MgPtSb2 in P4/nmm; ML-PBEsol with spin–orbit coupling; electrical resistivity at 300 K 33.7 μΩ-cm
amorphous Ga42Te42S16; ML-r2SCAN with HSE06's shift (remark: a learned potential made the glass; this method failed a lab check); estimated E_g (Tauc) 1.15 eV
tetragonal O25 P1 Ta9 in I-4, neutral vacant tantalum site, Ta-rich; ML-r2SCAN; E_f 15.55 eV
tetragonal K1 Pt4 Si4 in I422, (100)-oriented surface; ML-RPBE; ΔE_C (RPBE) 2.81 eV
tetragonal Ga1 Nb3 Tc2 in P4/mmm, (001)-oriented surface; ML-RPBE; OH adsorption energy (RPBE) -1.16 eV
β-Al0.75In0.25GaO3/β-Al1.5In0.5O3 on β-AlGaO3(010); an ML model of a dielectric-dependent hybrid with spin–orbit coupling (remark: this method failed a lab check); valence band discontinuity ΔE_v (positive if higher in β-Al0.75In0.25GaO3) 0.27 eV
Hf2Si on top of CdSe(0001); ML-r2SCAN with HSE06 band edges (remark: this method failed a lab check); Schottky barrier to the conduction band -0.56 eV
rhombohedral Gd2 Ge1 O6 Pb1 in R3; ML-HSE06; high-frequency dielectric constant ε_∞ 4.47